Crystal; Symmetry; Theory; Result
CoNiLaB2; I-4m2, #119; ML-r²SCAN; smallest intraband plasma frequency 3.3 eV
SrB5O7F3; Cmc21, #36; ML-r²SCAN; A^U 4
Ir2NiY; I4/m, #87; ML-r²SCAN; single-crystal elastic constant C66 71 GPa
SnMgSe; Cmcm, #63; ML-r²SCAN+rVV10; Fermi-surface rms average of vF 9 ×10⁵ m/s